Output of a DFT surrogate

Calculations on amorphous Sb5S34Se61 with ML-r²SCAN+rVV10 (remark: a learned potential made the glass) yield an E_form of 0.09 eV per atom.
With ML-r²SCAN+rVV10, we obtain for glassy Al0.45Si0.41Hf0.14O0.323N0.968 (remark: a learned potential made the glass) an E_form of -1.73 eV per atom.
With ML-r²SCAN+rVV10, we obtain for amorphous Si76C24 oxynitride with 74% N (remark: a learned potential made the glass) an E_form of -1.33 eV per atom.
With ML-r²SCAN+rVV10, we obtain for glassy Si0.7Sr0.3O1.389N0.208 (remark: a learned potential made the glass) an E_form of -2.84 eV per atom.
Calculations on glassy 31.6Ga2O3-38.2ZnO-30.3GeO2 (mol%) with ML-r²SCAN+rVV10 (remark: a learned potential made the glass) yield an E_form of -1.83 eV per atom.
With ML-r²SCAN+rVV10, we obtain for amorphous Te73W27 oxide (remark: a learned potential made the glass) an E_form of -1.45 eV per atom.
With ML-r²SCAN+rVV10, we obtain for glassy 40Ta2O5-36Bi2O3-24Nb2O5 (mol%) (remark: a learned potential made the glass) an E_form of -2.52 eV per atom.
With ML-r²SCAN+rVV10, we obtain for amorphous La60Si14Zr14C12 oxide (remark: a learned potential made the glass) an E_form of -3.53 eV per atom.
Calculations on amorphous B51Y38Zr11 oxynitride with 30% N with ML-r²SCAN+rVV10 (remark: a learned potential made the glass) yield an E_form of -2.65 eV per atom.
With ML-r2SCAN, we obtain for melt-quenched amorphous Fe37B33Co23Ta7 (remark: a learned potential made the glass) an E_form of -0.06 eV per atom.
With ML-r²SCAN+rVV10, we obtain for glassy Hf0.51Al0.49O1.298N0.305 (remark: a learned potential made the glass) an E_form of -3.08 eV per atom.
With ML-r2SCAN, we obtain for melt-quenched amorphous Fe69Cu25Si6 (remark: a learned potential made the glass) an E_form of 0.11 eV per atom.
Calculations on melt-quenched amorphous Co45Hf23Nb17Ta15 with ML-r2SCAN (remark: a learned potential made the glass) yield an E_form of -0.02 eV per atom.
With ML-r²SCAN+rVV10, we obtain for amorphous As oxynitride with 13% N (remark: a learned potential made the glass) an E_form of -1.35 eV per atom.
Calculations on glassy 73Al2O3-27Y2O3 (mol%) with ML-r²SCAN+rVV10 (remark: a learned potential made the glass) yield an E_form of -3.41 eV per atom.
With ML-r²SCAN+rVV10, we obtain for glassy 57.9Al2O3-34.7GeO2-7.4Nb2O5 (mol%) (remark: a learned potential made the glass) an E_form of -2.83 eV per atom.